| Formula | Space group | Case | Method | ΔH_sol (elemental solute reference) [eV] |
|---|---|---|---|---|
| tetragonal Sn | I41/amd, #141 | dilute solid solution of carbon | ML-DFT-r2SCAN | 3.44 |